Output of a DFT surrogate for known or invented materials.

amorphous As73La27 oxide / ML-r2SCAN meta-GGA (remark: a learned potential made the glass) / formation energy -2.3 eV/atom